Estimates, from a fitted model

# ML-estimated lattice thermal conductivity [W/(m K)]
SrPPt2.44Pd0.56 is 2.11
GePb2Se4 (No. 14) is 0.423
Ca0.92Fe4As10.836P1.204 is 4.01
Cu0.01Bi2Te1.75Se0.25S is 0.67
In3Os is 2.37
CoSi0.9Ge0.1 is 6.8
ZnIn0.55Al0.45Te2 (No. 122) is 2.09
Cu0.006Ag0.004Te2Bi2S is 0.86
Ba2SnP2 (No. 14) is 1.32
AgCd2AlS4 is 1.66
Bi6Pb6S17 is 0.95
MgNi2P2 is 5.3
Ca4Ga4SnS12 is 1.50
Ba5Al2Bi6 (No. 55) is 0.73
Co0.004Ni0.006Bi2Te2S is 0.96
Sr5Ga2S6 is 1.82
B0.11Ga0.89As is 14.8
YSiTe3 is 1.77
Sm2BO is 7.1
OsGe2Nb is 4.29
Nd0.782Dy0.068Ga4Bi12 is 0.69
SiSTe is 3.27
Ba6Sm2Ge2O5 is 1.14
Ca0.833Sr0.147Fe4Sb12.08 is 1.56
Ga3GeSbSe7 is 1.32
Ba5In2Sb6 is 0.72
CsY0.9Ce0.1Te2 is 1.24
VRhGe is 13.5
Zn5S4Se0.25Te0.75 is 11.1
Nb5InBi2 is 3.84
Li0.0028Ag0.0072Bi2Se3 is 0.97
CeFe10S2 is 4.52